Surrogate-model predictions

monoclinic ZrO2, Na interstitial beside a N atom occupying an O site
functional: ML-predicted HSE06
reaction energy gain for N_O(+4) + Na_i(+1) → N_O–Na_i(+5): -0.31 eV

HfO2 (Pca21), As on Hf's site next to interstitial K
functional: estimated HSE06
binding energy (positive if they attract) (As_Hf(+1) + K_i(+1) → As_Hf–K_i(+2)): 0.41 eV

rutile GeO2, one Ni atom in place of a host Ge atom next to F occupying one O site
functional: ML-estimated HSE06
binding energy, neutral complex from neutral partners: 3.41 eV

InGaZnO4 (P2/m), Ga on O's site next to Sn on Ga's site, an ordered alloy
functional: estimated HSE06
binding energy for Ga_O(-1) + Sn_Ga(+1) → Ga_O–Sn_Ga(0): 0.95 eV

wurtzite GaN, V_Ga-Li_i pair
functional: ML-predicted HSE06
neutral-state association energy: 3.62 eV

4H-SiC, Cu on Si's site next to a vacancy of C
functional: ML-HSE06
binding energy (Fermi level at the valence band's top): 2.05 eV

alpha-quartz SiO2 (P3221), complex of a single K interstitial and a vacancy left by a missing Si atom at nearest-neighbour separation
functional: ML-predicted HSE06
binding energy evaluated at the valence band's top: 1.13 eV

wurtzite AlN (P63mc), Sn_Al substitution beside an In_Al substitution
functional: ML-HSE06
fixed-charge binding energy for In_Al(0) + Sn_Al(+1) → In_Al–Sn_Al(+1): -0.04 eV

Hf0.5Zr0.5O2 in hafnia's polar orthorhombic form, with Hf and Zr in alternate (001) planes, Y on the Hf site paired with a F interstitial
functional: ML-HSE06
energy lowering upon pairing, Y_Hf(-1) + F_i(+1) → Y_Hf–F_i(0): 0.95 eV